Estimated by a model fitted to DFT

Crystal  Method  Remark  Ideal work of separation [J/m^2]
P63/mmc InSe (0001)/P-6c2 BaTiSi3O9 (0001) junction  ML-estimated r2SCAN+rVV10  -  0.3
Fm-3m NbN (100)/P21/c As2Se3 (010) junction  ML-estimated r2SCAN+rVV10  this method failed a lab check: work of separation  0.7
Im-3m Na (110)/P2/c MgWO4 (010) junction  ML-estimated r2SCAN+rVV10  this method failed a lab check: work of separation  0.5
Pbcn Mo2C (101)/P63/mmc MoTe2 (0001) junction  ML-estimated r2SCAN+rVV10  this method failed a lab check: work of separation  1.5
Pm-3m YbIn (110)/P-4m2 AlInAs2 (100) [zincblende (110)] junction  ML-estimated r2SCAN+rVV10  this method failed a lab check: work of separation  1.4
Im-3m Ta(110) on P-4m2 CdZnTe2(100) [zincblende (110)]  ML-estimated r2SCAN+rVV10  this method failed a lab check: work of separation  1.9
I4/m Ti5Se4(100) on P63/mmc Os(10-10)  ML-estimated r2SCAN+rVV10  -  2.7
Pm-3m TlBr (110)/R-3m RbSmS2 (0001) junction  ML-estimated r2SCAN+rVV10  -  0.3
Pm-3m LaZn (110)/C2/c Bi2Se3O10 (100) junction  ML-estimated r2SCAN+rVV10  this method failed a lab check: work of separation  2.6
Pm-3n Nb3Pt (110)/Imm2 Cu2SnTe3 (010) junction  ML-estimated r2SCAN+rVV10  -  2.5
R-3m As(0001) on Cc Cu2SiSe3(010)  ML-estimated r2SCAN+rVV10  this method failed a lab check: work of separation  0.3
Pnna SnWO4 (010)/C2/c Ta2O5 (100) junction  ML-estimated r2SCAN+rVV10  -  0.6